formula & functional & remark & static relative permittivity \\
\hline
amorphous Ti83Nb13Bi4 oxide & ML-DFT (r2SCAN) & a learned potential made the glass & 32.1 \\
amorphous Si75Te13H12 oxide & ML-DFT (r2SCAN) & a learned potential made the glass & 4.90 \\
amorphous Si41Ga17Se42 & ML-DFT (r2SCAN) & a learned potential made the glass & 11.6 \\
a-Si-Ti-O-N (cation ratio Si:Ti = 85:15, N/(N+O) = 0.73) & ML-DFT (r2SCAN) & a learned potential made the glass & 9.4 \\
amorphous Ta60Fe21Si12Nb7 oxide & ML-DFT (r2SCAN) & a learned potential made the glass & 15.7 \\
a-SiBN (atomic ratio Si:B:N = 34:51:15, 2.343 g/cc) & ML-DFT (r2SCAN) & a learned potential made the glass & 17.0 \\
amorphous Si48Au27Al25 oxide & ML-DFT (r2SCAN) & a learned potential made the glass & 6.38 \\
a-Sn–Ge–As–Te (16 at.% Sn, 7 at.% Ge, 13 at.% As and 64 at.% Te) & ML-DFT (r2SCAN) & a learned potential made the glass & 35.5 \\